Surrogate-model predictions

At the ML-predicted r²SCAN+rVV10 level, WC(10-10) on top of WSi2(101) shows a work of separation of 3.91 J/m2. At the ML-predicted r²SCAN+rVV10 level, I4/mcm Mo5Ge3(101) on P63/mmc Mg(0001) shows a work of separation of 2.19 J/m2. According to ML-predicted r²SCAN+rVV10, Hf(0001) on top of NdCd(100) has a work of separation of 2.63 J/m2. According to ML-predicted r²SCAN+rVV10, Pm-3m YbIn(110) on Fm-3m ScN(100) (remark: this method failed a lab check: work of separation) has a work of separation of 1.39 J/m2. At the ML-predicted r²SCAN+rVV10 level, SiC2N4(100) on top of RuGe(100) shows a work of separation of 1.61 J/m2. At the ML-predicted r²SCAN+rVV10 level, NiMnSb(110) on top of ScNi2(100) shows a work of separation of 3.11 J/m2. At the ML-predicted r²SCAN+rVV10 level, Fm-3m NbC(100) on R-3m RbTmS2(10-11) (remark: this method failed a lab check: work of separation) shows a work of separation of 0.5 J/m2. According to ML-predicted r²SCAN+rVV10, P63/mcm Hf5Al3N(0001) on F-43m GaAs(111)B (remark: this method failed a lab check: work of separation) has a work of separation of 2.66 J/m2. At the ML-predicted r²SCAN+rVV10 level, Cmcm ZrSi2(010) on I-42d ZnSiAs2(100) (remark: this method failed a lab check: work of separation) shows a work of separation of 1.86 J/m2. According to ML-predicted r²SCAN+rVV10, PbO(100) on top of LaFeO3(110) has a work of separation of 0.59 J/m2. At the ML-predicted r²SCAN+rVV10 level, Pm-3m PrMg(110) on P63/mmc Ti(10-11) shows a work of separation of 2.5 J/m2. At the ML-predicted r²SCAN+rVV10 level, tetragonal YSi2(001) on top of Co2MnSi(211) shows a work of separation of 3.47 J/m2. According to ML-predicted r²SCAN+rVV10, Hf-terminated SrHfO3(010) with a Be(0001) overlayer (remark: this method failed a lab check: a work of adhesion's change between two substrates) has a work of separation of 1.17 J/m2. According to ML-predicted r²SCAN+rVV10, TiB2(10-11) on top of In4Se3(100) (remark: this method failed a lab check: work of separation) has a work of separation of 1.64 J/m2. At the ML-predicted r²SCAN+rVV10 level, ZnTiO3(10−14) with a CuPd(110) overlayer (remark: this method failed a lab check: a work of adhesion's change between two substrates) shows a work of separation of 1.18 J/m2. According to ML-predicted r²SCAN+rVV10, Fm-3m ScSb(100) on I4/mcm CuAl2(110) has a work of separation of 1.31 J/m2.